ML-DFT (r2SCAN) predicts that a neutral Au-site vacancy in AuAl₃O₆ in No. 2 (gold-rich environment) has an E_form of 4.91 eV.
ML-r2SCAN+rVV10 with HSE06 band edges predicts that Sc(0001) on BAs(110) has an electron injection barrier of 1.39 eV.
ML-r2SCAN+rVV10 predicts that the (450) surface of KVO3 in Pnma has an E_surf of 0.41 J/m2.
ML-r2SCAN+rVV10 with HSE06 band edges gives Ba(110) on NaCl(110) (rock salt structure) an electron injection barrier of 0.83 eV.
ML-hybrid DFT (HSE06) gives a substitutional N impurity at the O site in Gd₇Ti₅O₂₀ in No. 6 (remark: further charges may be stable) an ε(0/1-) − Ev of 0.38 eV.
ML-DFT (r2SCAN) predicts that a-Si₃₉.₂Ca₁.₆O₁₇.₁N₄₂ (remark: a learned potential made the glass) has a static dielectric constant of 7.7.
ML-r2SCAN, quasi-harmonic to first order gives magnesium silicon phosphide (MgSiP₂) in No. 122 a mean linear thermal expansion coefficient at 300 K from r2SCAN of 4.1 ppm/K.
ML-hybrid DFT (HSE06) predicts that N vacancy in ThNI in Pmmn (remark: further charges may be stable) has an ε(0/1-) − Ev of 3.67 eV.